Machine-learning estimates, not calculations

When the Sn (100)/BaWO4 (101) interface is calculated with ML-estimated r2SCAN+rVV10 (remark: this method failed a lab check: a work of adhesion's change between two substrates), the interfacial work of separation is 0.44 J m⁻².

We ran ML-estimated r2SCAN+rVV10 on P6/mmm BaAg5 (0001) grown on Im-3m V (100) and found that its interfacial work of separation is 2.78 J m⁻².

We ran ML-estimated r2SCAN+rVV10 on Pm-3m MgPd (110) grown on Immm Na2PtO2 (011) (remark: this method failed a lab check: work of separation) and found that its interfacial work of separation is 0.74 J m⁻².

When P6/mmm TaB2(0001) on P4/mmm CuAu(101) is calculated with ML-estimated r2SCAN+rVV10, the interfacial work of separation is 4.06 J m⁻².